At the ML-r2SCAN+U level, ION [C2] shows a hole effective mass of 1.05 m_0.

At the ML-r2SCAN+rVV10 level, Sr3SnSe4 [Pmm2] shows a hole effective mass of 0.274 m_0.

According to ML-r2SCAN+U+rVV10, NiSc2SbO6 [P63/m] has a hole effective mass of 7.1 m_0.

At the ML-r2SCAN+rVV10 level, C24H24CuN6O14S2 [P-1] shows a hole effective mass of 17.6 m_0.

At the ML-r2SCAN+rVV10 level, C8H10Br4O5 [P-1] shows a hole effective mass of 7.4 m_0.

At the ML-r2SCAN+rVV10 level, AgCuIn2Te4 [I-4] shows a hole effective mass of 0.49 m_0.

According to ML-r2SCAN+rVV10, CH3Si [Pbcm] has a hole effective mass of 1.70 m_0.

According to ML-r2SCAN+rVV10, Zr(H2AsO4)(AsO4)·2H2O [P21] has a hole effective mass of 9.1 m_0.

According to ML-r2SCAN+rVV10, Cs3BaSb4Au [I41md] has a hole effective mass of 1.27 m_0.

At the ML-r2SCAN, averaged at 300 K, over all directions level, LiHgPSe4 [Cmmm] shows an average hole effective mass of 0.91 m_0.

At the ML-r2SCAN+U level, Zr4SmMn5O13 [Pm] shows a hole effective mass of 3.4 m_0.

According to ML-DFT (r2SCAN), neodymium disilicate [C2/m] has a hole effective mass of 2.86 m_0.

According to ML-DFT (r2SCAN), Ga7Co8As3Au7O30 [C2/c] has a hole effective mass of 5.4 m_0.

At the ML-DFT (r2SCAN) level, InAlSeO6 [P-31c] shows a hole effective mass of 5.7 m_0.

According to ML-DFT (r2SCAN), Mg3B2N4 [P42/nnm] has a hole effective mass of 1.40 m_0.

At the ML-DFT (r2SCAN) level, Ti15Sn8GeO48 [C2] shows a hole effective mass of 3.4 m_0.